crystal	theory	remark	separation work [J/m^2]
SiO₂(011̄1) (P3₂21)/MoTe₂(0001) (P6₃/mmc) junction	ML-r2SCAN+rVV10	this method failed a lab check	0.33
CsS(011) (Immm)/TiO₂(100) (P4₂/mnm) junction	ML-r2SCAN+rVV10	this method failed a lab check	0.33